Properties predicted by machine learning for real and hypothetical materials (not first-principles results).

ML-r²SCAN+rVV10 predicts that the W(100)/ML PdSe₂ contact has a unrelaxed work of separation of 5.86 J/m². ML-DFT-r2SCAN gives LiAlTeSe [Cc] an electronic permittivity by r2SCAN of 5.13. ML-r²SCAN with HSE06 band edges predicts that the InGaAs₂(001)/ScRu interface (remark: this method failed a lab check) has an electron barrier of -0.28 eV. ML-r²SCAN, quasi-harmonic to first order predicts that Pb2ZnSi2O7 [C2/c] has a mean linear thermal expansion at 300 K by r2SCAN of 7.9 10⁻⁶/K. ML-r²SCAN+U and HSE06 predicts that SnMnZnF₆ [P-31c, No. 163] has a static dielectric constant of 23.7. ML-DFT-r2SCAN gives the (111) surface of PtY₂Se₄ [P4/mmm, No. 123] a surface energy of 0.46 J/m². ML-r²SCAN+rVV10 gives the (100) surface of Sn₃Zr [P2/m, No. 10] a surface energy of 0.87 J/m². ML-DFT-r2SCAN predicts that LaSi3Ni6 [R-3] has a phonon-limited resistivity at 300 K of 42.5 μΩ cm.